Estimated by a model fitted to DFT

compound & theory & remark & work of separation (WoS) [J/m^2] \\
\hline
CaZn₂As₂ (0001) covered by ZrSi (001) & ML-predicted r²SCAN+rVV10 & this method failed a lab check: work of separation & 1.7 \\
TaN (101̄0) [P6̄2m] covered by Nb₃Pt (110) & ML-predicted r²SCAN+rVV10 & - & 4.53 \\